Output of a DFT surrogate for possibly hypothetical materials:

We ran ML-r2SCAN meta-GGA on La2RhAl3 (P63/mmc) and found that its shear modulus of elasticity is 44.2 GPa.
We ran ML-HSE06 hybrid DFT on the (01-18) rhombohedral SiBr3F surface (R-3c) (from the bulk band edges) and found that its VBM depth below vacuum is 8.04 eV.
When hexagonal copper aluminum oxide CuAlO2 (P63/mmc) is calculated with ML-r2SCAN meta-GGA, the low-frequency dielectric constant is 9.0.
We ran ML-r²SCAN and HSE06 on monoclinic ordered Bi2Sn0.5Si2.5O9 (Pm) and found that its low-frequency dielectric constant is 11.3.
We ran ML-r²SCAN+rVV10 on tetragonal Cd4OS3 (P-4m2) and found that its shear modulus of elasticity is 15.3 GPa.
When a-In2O3–SiO2–TiO2 (29.9 mol% In2O3, 53.2 mol% SiO2, 16.9 mol% TiO2) is calculated with ML-r²SCAN+rVV10 (remark: a learned potential made the glass), the mass density is 4.57 g/cm³.
We ran ML-r²SCAN+rVV10 on amorphous Pt35Sn30Ge28Al7 oxide (remark: a learned potential made the glass) and found that its energy of formation ΔEf is -1.70 eV per atom.
When cubic radium titanium germanide Ra14Ti13Ge10 (Fm-3m) is calculated with ML-r2SCAN meta-GGA, the formation energy from the elements is -0.34 eV per atom.
When cubic rhodium aluminum oxide Rh3Al5O12 (Ia-3d) is calculated with ML-PBE0 (remark: without LO-TO splitting), the maximum zone-center phonon frequency (no LO-TO splitting) is 888 1/cm.
We ran ML-r2SCAN meta-GGA on trigonal ordered Zn2Ga0.5Al0.5 (P-3m1) and found that its formation energy from the elements is 0.09 eV per atom.
We ran ML-r2SCAN meta-GGA on La3Sc9B2As (P-3m1) and found that its estimated E_gap is 0.00 eV.
When monoclinic scandium titanium oxide Sc2TiO5 (P21) is calculated with ML-r2SCAN meta-GGA, the low-frequency dielectric constant is 20.5.
When orthorhombic cesium silver fluoride CsAgF4 (Cmc21) is calculated with ML-HSE06 hybrid DFT, the estimated E_gap is 3.72 eV.
When Bi2Al4O9(001) on cubic CdSe(100) is calculated with ML-r²SCAN+rVV10 with HSE06 band edges, the band offset VBM(Bi2Al4O9) − VBM(CdSe) is -1.27 eV.
When a neutral Vac_Ba center in tetragonal BaSb7S9 (P4/mmm) (Ba-rich growth conditions) is calculated with ML-r2SCAN meta-GGA, the ΔEf is 4.61 eV.
When SiO2(001) (α-cristobalite type) covered by Ag(111) is calculated with ML-r²SCAN+rVV10 (remark: this method failed a lab check), the ideal work of separation (W_sep) is 1.28 J m-2.
When triclinic barium thorium tin selenide Ba5ThSnSe9 (P-1) is calculated with ML-HSE06 hybrid DFT, the electronic contribution to the dielectric constant is 5.64.
When a Mn_Sc center in monoclinic ordered Sc0.25Ga0.75N (Cm) is calculated with ML-r²SCAN with HSE06 band edges (remark: further charges may be stable), the transition level ε(0/−) measured from the VBM is 2.37 eV.
When monoclinic strontium scandium oxide SrSc2O4 (C2/c) is calculated with ML-r2SCAN meta-GGA, the shear modulus of elasticity is 67 GPa.
When crystalline Cr3Hf on a-ZrO2 is calculated with ML-r2SCAN meta-GGA (remark: a learned potential made the glass), the work of adhesion Wad for rigid separation is 4.21 J m-2.
We ran ML-r2SCAN meta-GGA on the (001) orthorhombic magnesium nickel boride MgNiB4 surface (Cmmm) and found that its surface energy is 2.04 J m-2.
When Cu2CdSiSe4(110) on top of Ru4Si3(001) is calculated with ML-r²SCAN+rVV10 (remark: this method failed a lab check), the separation work is 1.42 J m-2.
When GdSb(100) deposited on NaBr(100) is calculated with ML-r²SCAN+rVV10 with HSE06 band edges (remark: this method failed a lab check; 4f levels left out), the Schottky barrier to the conduction band is 1.63 eV.
When an Yb3Si5/3C-SiC(001) Schottky contact is calculated with ML-r2SCAN meta-GGA, the specific interface energy γi is 2.03 J m-2.
We ran ML-r²SCAN+rVV10 on amorphous Al77Mg23 oxynitride with 13% N (remark: a learned potential made the glass) and found that its energy of formation ΔEf is -2.89 eV per atom.
When Sc in Al at 900 K is calculated with ML-r2SCAN meta-GGA, the Gibbs free energy of grain boundary segregation is -0.36 eV.
We ran ML-r2SCAN meta-GGA on the (211) cubic intermetallic ScTaCoRu surface (F-43m) and found that its surface energy is 2.49 J m-2.
When a Pm_Zn center in monoclinic ordered ZnSiSb0.5P1.5 (C2) is calculated with ML-r²SCAN with HSE06 band edges (remark: further charges may be stable; 4f levels left out), the transition level ε(0/−) measured from the VBM is 1.55 eV.
When the (100) surface of Sr2N3(ON) (P21/m) is calculated with ML-r²SCAN+rVV10, the surface energy is 0.53 J m-2.
We ran ML-r2SCAN meta-GGA on an isolated Zr solute atom in cubic Sn (Fd-3m) and found that its solution enthalpy referenced to the pure solute element is 1.67 eV.
We ran ML-r2SCAN meta-GGA on NaLiMg2N2 (P4/nmm) and found that its electronic contribution to the dielectric constant is 4.50.
We ran ML-r2SCAN meta-GGA on In3C on a-SiO2 (remark: a learned potential made the glass; this method failed a lab check) and found that its effective work function is 3.94 eV.